Machine-learning estimates, not calculations

| Crystal | Functional | Remark | Interface separation energy [J/m²] |
|---|---|---|---|
| Co2Si(001)/Cu3Sn(100) junction | estimated r2SCAN+rVV10 | - | 2.96 |
| P6/mmm SrPd5(11-21) on Pm-3m HoRh(110) | estimated r2SCAN+rVV10 | - | 2.99 |
| Pm-3n Mo3Ge(100) on Fm-3m K2PdCl6(100) | estimated r2SCAN+rVV10 | this method failed a lab check: work of separation | 2.17 |
| P42/mnm MoO2(101) on Fm-3m Rb2Se(111) | estimated r2SCAN+rVV10 | this method failed a lab check: work of separation | 0.52 |